Crystal  Method  Remark  Interfacial work of separation [J/m^2]
Mg(0001) on K-ended KMgF3(001) (cubic perovskite structure)  ML-r2SCAN+rVV10  this method failed a lab check  0.2